A fitted model's guesses for known or invented materials (not calculations):

We ran ML-r2SCAN+rVV10 on a film of Ni(111) on Ta2Si(101) and found that its spacing is 1.8 Å. We ran ML-HSE06 hybrid DFT on C8H9N3O (P-1) and found that its predicted band gap with spin-orbit coupling is 3.7 eV. When Zn3Co12Sn (P4/mmm) is calculated with ML-r2SCAN meta-GGA, the reflectance (550 nm) is 61 %. When SiPd7O16 (Immm) (temp. 300 K) is calculated with ML-r2SCAN meta-GGA, the heat capacity weighted anharmonic linewidth percent of frequency is 0.6. When Ga32O47S (C2) is calculated with ML-r2SCAN meta-GGA, the reflectance below the gap is 0.10. We ran ML-r2SCAN meta-GGA on YAg3Zn2 (P63/mmc) and found that its elastic constant (C13) is 62 GPa. We ran ML-r2SCAN meta-GGA on Sc4CuZn (P4/mmm) and found that its spin polarisation at Fermi level is 20 %. We ran ML-r2SCAN meta-GGA on ZrIrPdZn (I-4m2) and found that its predicted band gap with spin-orbit coupling is 0.0 eV. When Sc5Ta5Ir4Au3 (P-3m1) is calculated with ML-r2SCAN meta-GGA, the colour CIELAB (L*) is 78. When InGa4 (Fmmm) is calculated with ML-r2SCAN meta-GGA, the reflectance (633 nm) is 90 %. We ran ML-r2SCAN meta-GGA on LiAgSe (Pmn21) and found that its zero point energy is 30 meV/atom. When HgB4S7 (Pmn21) (temp. 300 K) is calculated with ML-r2SCAN meta-GGA, the frequency below which heat is carried (50%) is 71 cm-1. We ran ML-r2SCAN meta-GGA on BaCa23Sn4O32 (Cmmm) and found that its distance to the next conduction band is 0.7 eV. We ran ML-r2SCAN meta-GGA on Hf3Sc2Nb7 (I4/mmm) and found that its rms Fermi velocity is 3.2 ×10⁵ m/s. We ran ML-r2SCAN+rVV10 shifted to the HSE06 gap on TlLuCdTe3 (P21/c) and found that its refractive index at 589 nm (along c) is 3.6. We ran ML-r2SCAN shifted to the HSE06 gap on CsLiTb2O4 (Cmcm) and found that its onset of direct absorption at 1 per μm is 5.4 eV.